Estimated by a model fitted to DFT

Fm-3m Co(110) on Ia-3 In2O3(110)
functional: ML-estimated r²SCAN+rVV10
remark: this method failed a lab check: work of separation
W_sep: 2.43 J/m²

ZrSi(010) [Cmcm] on top of Pt(111) [Fm-3m]
functional: ML-estimated r²SCAN+rVV10
W_sep: 4.62 J/m²

BaGeF6(11-20) [R-3m] on top of CaO2(001) [I4/mmm]
functional: ML-estimated r²SCAN+rVV10
W_sep: 0.51 J/m²

YSb(100) [Fm-3m] on top of MoTe2(0001) [P63/mmc]
functional: ML-estimated r²SCAN+rVV10
remark: this method failed a lab check: work of separation
W_sep: 0.38 J/m²

CaZn2P2(0001) [P-3m1] on top of CuBr(111)A [F-43m]
functional: ML-estimated r²SCAN+rVV10
W_sep: 0.9 J/m²

CuAu(101) on Ga2O3(010) (β-gallia structure)
functional: ML-estimated r²SCAN+rVV10
remark: this method failed a lab check: a work of adhesion's change between two substrates
W_sep: 1.44 J/m²

LaH2(111) [Fm-3m] on top of Nb3B4(001) [Immm]
functional: ML-estimated r²SCAN+rVV10
W_sep: 2.42 J/m²

Pnma PtSi(101) on R-3 BiI3(01-12)
functional: ML-estimated r²SCAN+rVV10
remark: this method failed a lab check: work of separation
W_sep: 0.91 J/m²

Au(100) [Fm-3m] on top of WC(10-11) [P-6m2]
functional: ML-estimated r²SCAN+rVV10
W_sep: 3.4 J/m²

YNi2(111) [Fd-3m] on top of SiO2(101) [I-42d]
functional: ML-estimated r²SCAN+rVV10
remark: this method failed a lab check: work of separation
W_sep: 3.3 J/m²

La(001) on Sc-ended ScB2(0001) (aluminium diboride structure)
functional: ML-estimated r²SCAN+rVV10
remark: this method has passed no lab check, and failed one on pairs that react
W_sep: 1.9 J/m²

Cu(110) [Fm-3m] on top of Mo2N(101) [I41/amd]
functional: ML-estimated r²SCAN+rVV10
W_sep: 4.12 J/m²

Im-3m Nb(100) on P6422 TaSi2(0001)
functional: ML-estimated r²SCAN+rVV10
W_sep: 4.39 J/m²

Pt3Sn(111) on Ti-ended Ti3SiC2(0001) (312 MAX structure)
functional: ML-estimated r²SCAN+rVV10
remark: this method has passed no lab check, and failed one on pairs that react
W_sep: 5.01 J/m²

CrO2(110) [P42/mnm] on top of CrB4(001) [Pnnm]
functional: ML-estimated r²SCAN+rVV10
W_sep: 2.59 J/m²

CdP2(010) [Pna21] on top of SrO(100) [Fm-3m]
functional: ML-estimated r²SCAN+rVV10
W_sep: 0.54 J/m²